These calculated values have been blurred a little, so none is exact.

Note on a tin dopant on a zinc site neighboring a tin dopant on a zinc site in wurtzite ZnO (P6₃mc, No. 186): metastable transition level above valence band (+3/+2) with approximate HSE06 is about 1.08 eV.
Q: What is the approximate r2SCAN metastable transition level above valence band (+3/+2) for a lanthanum dopant on an aluminum site neighboring a carbon dopant on an oxygen site in α-Al₂O₃ (remark: the host may rearrange around C_O–La_Al(+2))? A: 0.7 eV.
The table lists the approximate HSE06 metastable transition level above valence band (0/-1) for La on Hf's site next to interstitial Cu in monoclinic HfO2 (P21/c) as about 5.24 eV.
Evaluating the metastable transition level above valence band (-2/-3) for a substitutional silicon dopant neighboring a substitutional aluminum dopant in cubic diamond (C) with approximate r2SCAN gives about 4.5 eV.
This section concerns a lanthanum dopant on a hafnium site neighboring a gallium dopant on a hafnium site in ordered Hf₀.₅Zr₀.₅O₂ (Pc, No. 7, chemically ordered alloy) (remark: the host may rearrange around Ga_Hf–La_Hf(0)), whose metastable transition level above valence band (0/-1) in approximate r2SCAN is 0.81 eV.
This section concerns a strontium dopant on a lanthanum site neighboring a nitrogen dopant on an oxygen site in hexagonal La₂O₃ (remark: N_O–Sr_La(+6) may not be converged), whose metastable transition level above valence band (+6/+5) in approximate r2SCAN is about 0.0 eV.
The short answer is that the approximate r2SCAN metastable transition level above valence band (-2/-3) for a hafnium vacancy neighboring a titanium dopant on a hafnium site in ferroelectric orthorhombic HfO₂ (remark: Ti_Hf–v_Hf can rearrange into a lower defect) is about 1.2 eV.
Next is hydrogen at an interstitial site neighboring silicon on the nitrogen site in β-Si₃N₄, where approximate HSE06 puts the metastable transition level above valence band (+2/+1) at about 2.17 eV.
Note on a magnesium dopant on a titanium site neighboring a magnesium dopant on a titanium site in rutile (TiO₂) (remark: sensitive to the host's soft mode; Mg_Ti–Mg_Ti(-4) may not be converged): metastable transition level above valence band (-3/-4) with approximate HSE06 is 0.5 eV.
Our approximate HSE06 estimate of the metastable transition level above valence band (-4/-5) for a hafnium vacancy neighboring a phosphorus dopant on a silicon site in zircon-type HfSiO₄ (remark: P_Si–v_Hf(-5) may not be converged; P_Si–v_Hf can rearrange into a lower defect) is about 5.76 eV.
With the approximate HSE06 functional, the metastable transition level above valence band (-1/-2) for a strontium dopant on a hafnium site in ordered Hf₀.₅Zr₀.₅O₂ (Pc, No. 7, chemically ordered alloy) works out to 0.6 eV.
